Machine-learning estimates for known or invented materials (not simulated directly).

We ran ML-DFT-r2SCAN on a neutral Bi monovacancy in CaAu2Bi2 intermetallic [P21/m] (Bi-rich conditions) and found that its formation energy is 0.6 eV. We ran ML-r²SCAN+rVV10 with HSE06 band edges on monolayer ZrS2 on Ni(100) (remark: this method failed a lab check) and found that its n-type SBH is 0.5 eV. When Hf15AsO32 [P1] is calculated with ML-DFT-r2SCAN, the static dielectric constant is 20. When Mg2CuAu5 intermetallic [Pbam] is calculated with ML-DFT-HSE06, the predicted energy band gap is 0.0 eV. When CoNi5Al6 intermetallic [Cmmm] is calculated with ML-DFT-r2SCAN, the Drude plasma energy ħΩ_p is 5.8 eV. We ran ML-r²SCAN+rVV10 on HoHg(100) deposited on Ta2AlC(0001) (remark: this method failed a lab check) and found that its work of interfacial separation is 3.5 J/m2. We ran ML-DFT-HSE06 on the (001) face of magnesium vanadium nitride Mg3VN3 [Cmcm] (from the bulk band edges) and found that its ionization potential (IP) is 4.3 eV. When a native Sc interstitial in lanthanum scandium oxide La3ScO6 [Cmc21] is calculated with ML-DFT-HSE06 (remark: further charges may be stable), the (1+/0) defect level above the top of the valence band is 4.8 eV.